- Y4TeAsO2 (space group P2/m): ML-HSE06 estimated band gap 0.00 eV
- SnAs2Se6 (space group No. 146): ML-GW (G0W0 from r²SCAN) estimated band gap 1.38 eV